Properties predicted by machine learning for real and hypothetical materials (not first-principles results)

ML-r²SCAN on a learned potential's paths run on YInO3 (yttrium indium oxide) in Ibca, O vacancy hopping, ion charge: -2, path: the easiest finished: E_mig = 0.85 eV
ML-HSE06 run on Y2OS2 in P21/c, Si_Y (remark: further charges may be stable) finished: (-1/0) thermodynamic transition level above the valence band edge = 2.31 eV
ML-r2SCAN run on SrNbVO6 (strontium niobium vanadium oxide) in P1 (remark: without LO-TO splitting) finished: highest-frequency Γ mode without LO–TO splitting = 899 cm-1
ML-r2SCAN run on GaSnMo2Ir4 in P4/mmm, (110) surface finished: E_vac − EF = 4.65 eV
ML-r²SCAN with HSE06 band edges run on InAl2As3 (indium aluminum arsenide) in Cmc21, As_i (remark: further charges may be stable) finished: (-1/0) thermodynamic transition level above the valence band edge = 1.06 eV
an ML model of a dielectric-dependent hybrid with spin–orbit coupling run on interface of YGaO3 with NaNbO3 on a (001) PbZr0.5Ge0.5O3 substrate (remark: this method failed a lab check) finished: conduction-band offset (NaNbO3 minus YGaO3) = -2.23 eV
ML-r²SCAN+rVV10 with HSE06 band edges run on R3c BaB2O4(11-20) on P-42m AgIn5Se8(001) finished: valence-band offset (BaB2O4 minus AgIn5Se8) = -1.55 eV
ML-r²SCAN+U+rVV10 run on Co3TeO8 in R-3m (remark: without LO-TO splitting) finished: highest-frequency Γ mode without LO–TO splitting = 666 cm-1
ML-r²SCAN+rVV10 run on Ge2O3 in P-3m1, (01-12) surface finished: surface energy γ = 0.64 J/m²
ML-r²SCAN+rVV10 run on Ba5Sb4(100)/CaTe(100) stack (remark: this method failed a lab check) finished: interface separation energy = 0.56 J/m²
ML-r2SCAN run on ScAlMoO6 (scandium aluminum molybdenum oxide) in P-31c finished: estimated band gap Eg = 2.39 eV
ML-r²SCAN+U run on K2FeGeSi2O9 in P-1 finished: effective hole mass = 7.2 m_0